Estimates, from a fitted model

Columns: ML-estimated elastic constant C44 [GPa]; ML-estimated bulk modulus K [GPa]; ML-estimated thermal conductivity [W/m·K]; ML-estimated Debye temperature [K]
Mg3Al2Ge3O12, 86, 161, 4.30, 665
Cs2KCl3, 5.7, 17.4, 0.90, 168
Mg-Ga-Cu compound MgGaCu2, 65, 93, 97, 320
Ho6Sn6Au4O27, 69, 155, 2.48, 380
Ta0.13W0.87, 143, 294, 118, 366
CaI2O9Pb3, 26.3, 45.4, 0.75, 225
iron silver oxide (Fe6AgO4), 44.0, 140, 6.7, 363
CeGaI4, 8.5, 16.7, 0.59, 125
Pr-Ni-Sn compound PrNi4Sn, 52, 126, 12.5, 295
FeNO3, 24.5, 62, 5.4, 389
MgPbO3, 65, 139, 6.4, 407
antimony monophosphide, 31.2, 42.0, 9.2, 253
GaNi2Ag2F9, 24.9, 77, 1.34, 315
P2H8TeCl6, 3.57, 8.7, 1.29, 170
Ti-Pd compound Ti0.2Pd0.8, 92, 188, 37.7, 316
TiC0.392N0.588, 201, 276, 44.9, 924
RbCuF3, 28.0, 48.5, 2.03, 303
Ce-Ti compound Ce5Ti3, 18.3, 35.9, 3.66, 159
In2.085O0.05S2.95, 29.0, 62, 1.93, 241
La2Sn2As4O13, 30.1, 72, 2.17, 326
Ba3Ga2(SiO4)3, 44.9, 97, 2.77, 432
Gd0.92Dy0.08, 22.5, 37.6, 6.0, 175
Fe0.97Cu0.03CO3, 38.6, 118, 4.35, 508
vanadium aluminum oxide (VAlO4), 62, 120, 4.45, 645
Ba3Dy4Si4H6O20, 43.2, 87, 1.43, 399
Fe0.8Mn0.2, 129, 140, 27.9, 439
mercury scandium oxide (Hg3Sc2O6), 15.7, 98, 3.18, 236
thallium rubidium chloride (TlRbCl2), 4.97, 17.0, 0.58, 138
DyPt2B2C, 70, 220, 14.7, 343
TeBr6, 5.7, 8.5, 0.79, 110
hafnium zirconium carbide (Hf0.99Zr0.01C0.96), 183, 243, 37.3, 569
Ce0.15Nd0.85, 17.6, 30.7, 9.1, 150